Estimates, from a fitted model

# ML-estimated bandgap [eV]; ML-estimated elastic modulus E [gigapascals]
Cr₅Fe₃AgS₁₁, 0.9 96
YbTlTe2, 0.8 44.8
Cl0.4F1.6, 4.9 13.9
MnMo₀.₅W₀.₅N₂, 1.0 300
K₃Nb₂CrSe₁₁, 1.2 26.6
GaSbTe₃, 0.67 36.0
cubic RuSe₁.₄S₀.₆ [No. 205], 1.0 259
Li₀.₀₅Na₀.₉₅AsSe₂, 1.7 27.9
cubic Cd₀.₉Mg₀.₁Te [No. 216], 1.7 36.5
Cr₀.₆₃S₀.₃₇GeO₄, 3.3 105
RbAl(MoO₄)₂, 4.1 53
ScCuSe₂, 1.3 81
RuSi₀.₁₈Ge₀.₈₂, 0.19 220
Tm₁.₆Dy₀.₄O₃, 5.3 184
Na2IrSe3, 1.0 56
Ca₀.₆₇Sr₀.₃₃MoO₄, 4.4 91